Surrogate-model predictions

| Compound | Method | Remark | Result |
|---|---|---|---|
| P4/nmm Ta₂Se(001)/Fm3̄m HfC(100) junction | estimated r²SCAN+rVV10 | - | ideal work of separation (W_sep) 0.91 J m-2 |
| Cc Ga₂Se₃(010)/P6/mmm Li₃N(101̄0) junction | estimated r²SCAN+rVV10 | - | ideal work of separation (W_sep) 1.69 J m-2 |
| Pnma BaCl2(001) on R-3m RbErS2(0001) | estimated r²SCAN+rVV10 | - | ideal work of separation (W_sep) 0.25 J m-2 |
| I4/mcm Zr₂Si(211)/P6₃/mmc Tc(0001) junction | estimated r²SCAN+rVV10 | - | ideal work of separation (W_sep) 4.16 J m-2 |
| Fm3̄m Al(100)/Pm3̄m ThTe(111) junction | estimated r²SCAN+rVV10 | - | ideal work of separation (W_sep) 2 J m-2 |
| Ir(001) on a zircon-structured HfSiO₄(100) substrate | estimated r²SCAN+rVV10 | this method failed a lab check: a work of adhesion's change between two substrates | separation work 1.12 J m-2 |
| P2₁/m HfTe₃(001)/Pm3̄n W(110) junction | estimated r²SCAN+rVV10 | - | ideal work of separation (W_sep) 2.29 J m-2 |
| Pm-3m MgPd(110) on I-42m Cu2CdSiTe4(001) | estimated r²SCAN+rVV10 | this method failed a lab check: work of separation | ideal work of separation (W_sep) 1.1 J m-2 |